In0.0625Al0.25Ga0.6875N/AlGaN (Al fraction 0.4375) interface, strained to ZnO (0001) by ML-HSE06 + spin-orbit coupling (remark: this method failed a lab check) => hole barrier from the first layer into the second 0.10 eV
GaP/SiGe (Ge fraction 0.8125) interface, strained to Si (001) by ML-HSE06 + spin-orbit coupling (remark: this method failed a lab check) => hole barrier from the first layer into the second -0.99 eV
CdSeTe (Te fraction 0.1875)/InAsP (P fraction 0.3125) interface, strained to CdSe0.8125Te0.1875 (001) by ML-HSE06 + spin-orbit coupling (remark: this method failed a lab check) => hole barrier from the first layer into the second -0.49 eV
CdS0.6875Se0.3125/AlP on InP(001) by ML-HSE06 + spin-orbit coupling (remark: this method failed a lab check) => hole barrier from the first layer into the second -0.58 eV